Within ML-r²SCAN+rVV10 with HSE06 band edges, a Bi(0001) coating on LaGaO3(100) is found to have an electron barrier of 2.18 eV.